Estimates from a network trained on simulations for real and hypothetical materials (not first-principles results).

## TaZnGa2 (space group P4/mmm)
ML-r2SCAN results
cohesive energy with spin-orbit coupling: 3.7 eV/atom

## Cs2Hf(IO3)6 (space group Cm)
ML-r2SCAN results
cohesive energy with spin-orbit coupling: 3.3 eV/atom

## MoGa2O6 (space group P42/mnm, No. 136), As_O, at the allowed chemical potentials that minimize its formation energy
ML-r²SCAN with HSE06 band edges results
remark: further charges may be stable
formation energy with Fermi level at valence band top (charge +2): -0.2 eV

## In3BO2 (space group C2/m)
ML-r2SCAN results
lowest plasmon: 10 eV

## Pd2Sn4Fe9Lu2La6 (space group Pm, No. 6)
ML-r2SCAN results
estimated band gap with spin-orbit coupling: 0.0 eV

## In2Ge2Se5 (space group C2/m, No. 12)
ML-r²SCAN+rVV10 results
formation energy with spin-orbit coupling: -0.4 eV/atom

## MgMoRu2 (space group Fm-3m)
ML-r2SCAN results
states at Fermi level: 0.16 per eV per atom

## Si3Hg2Bi12Se11 (space group Pmm2, No. 25)
ML-r2SCAN results
absorption of a small sphere in water (700 to 1350 nm): 3.2 μm²/μm³

## CdBGa3OS6 (space group P-6m2, No. 187)
ML-r2SCAN results
cohesive energy: 4.0 eV/atom

## C6H16I4N2Pb (space group P21212, No. 18)
ML-r²SCAN+rVV10 shifted to the HSE06 gap results
Abbe number: 12

## Pt4CaGe2 (space group P42/mnm, No. 136)
ML-r2SCAN results
interband ε2 (3 eV): 12

## Y2Rb2TeSe5S2 (space group P-1, No. 2)
ML-r²SCAN+rVV10 results
density: 4.4 g/cm³

## AgPd2Cu2 (space group R32, No. 155)
ML-r2SCAN results
elastic constant (C44): 45 GPa

## RbPb26S26O (space group I4mm)
ML-HSEsol results
magnetic moment: 0.00 μB per atom

## Ga2TlKTe4 (space group I422, No. 97)
ML-r²SCAN+rVV10 shifted to the HSE06 gap results
refractive index at long wavelengths: 3.0

## Al5Pt (space group P-62m, No. 189)
ML-r2SCAN results
absorption of a small sphere in water (700 to 1350 nm): 2.9 μm²/μm³